Every entry in this file is a machine-learned estimate of what the listed functional would return, not a calculated or measured result. Some random noise has been added.

The surrogate r2SCAN data give the segregation energy (minimum dopant energy over interface sites minus its energy within the semiconductor) for an interstitial Nb atom at the Zr5Ge3/Si(111) interface (remark: an idealized interface) as -2.8 eV.
When a layer of In(101) on a substrate of C49-type ZrSi2(001) with 5.5 atoms of B per square nanometre sandwiched between them (remark: not checked against measurements) is treated with surrogate r2SCAN, the relaxed work of separation is 0.7 J/m².
When Si containing one Ti atom in an interstitial position and a single Al atom replacing Si as nearest neighbours is treated with surrogate HSE06, the defect binding energy (pair and separate parts all uncharged, positive means bound) is 1.5 eV.
Result for the Sc_i defect in the first coordination shell of Li at an interstitial site in zinc-blende GaAs (remark: all defects neutral), surrogate HSE06 level, pair binding energy: about 0.4 eV.
For silicon containing an extra Ta atom between lattice sites and the Re_Si substitutional defect as nearest neighbours, the pair dissociation energy (energy needed to split the neutral pair into isolated neutral defects) at the surrogate HSE06 level of theory is 2.44 eV.
For Ag(111) on tetragonal zirconia-type ZrO2(001) with F at 9.3 atoms per nm² between them (remark: not checked against measurements), the relaxed film-substrate work of separation at the surrogate r2SCAN level of theory is about 1.2 J/m2.
For one C atom in place of a host Si atom at an interface site in the CaGe2 (CaSi2 type)/Si(111) stack (remark: an idealized interface), we find the surrogate r2SCAN energy of segregation (dopant at the optimal interface site minus dopant in the semiconductor) to be 0.24 eV.
Surrogate r2SCAN predicts the segregation energy (energy change on moving the dopant from inside the semiconductor to its most stable interface site) for an extra C atom between lattice sites placed at the ScSi-on-Si(111) interface (remark: an idealized interface) to be -3.1 eV.
Turning to CrGe (FeSi type) on Si(111) with Sb on the Si sublattice at the interface (remark: an idealized interface), the surrogate r2SCAN dopant segregation energy (best interface site relative to the semiconductor interior, negative if the interface is preferred) amounts to -1.0 eV.
The value we adopt for the surrogate r2SCAN+rVV10 relaxed work of separation (impurity left on the energetically preferred surface) of TiN(001) on Ti-ended 312 MAX-type Ti3SiC2(0001) with 6.2 atoms of C per square nanometre where the two meet (remark: this method has passed no lab check, and failed one on pairs that react) is 2.31 J/m².
Q: What is the surrogate HSE06 defect-pair binding energy (all species neutral, positive for attraction) for the nearest-neighbour pair of interstitial S and the Te_O substitutional defect in crystalline InGaZnO4, with Ga and Zn ordered in rows? A: -0.09 eV.
Turning to the 1NN complex of Be substituting for Al with substitutional Bi on the O site in LaAlO3, the surrogate HSE06 pair binding strength (energy by which the neutral pair lies below its separate neutral constituents) amounts to 2.8 eV.
Result for Mg substituting for Ge at the boundary between Ge(110) and a film of NbIr3 (relaxed from COD 1538111) (remark: an idealized interface), surrogate r2SCAN level, segregation energy per atom (most stable interface position minus a position inside the semiconductor): -2.7 eV.
Going by surrogate HSE06, the defect-defect binding energy for a pair of adjacent defects in BeO (P63mc) comprising the Hf_i defect and one Ru atom in an interstitial position (remark: all defects neutral) should be about 0.7 eV.
